Surrogate-model predictions

* Pmn21 Cu2MgSiSe4(010) on P-3m1 CaMg2As2(10-11): estimated r2SCAN+rVV10 work of separation W_sep 0.44 J/m2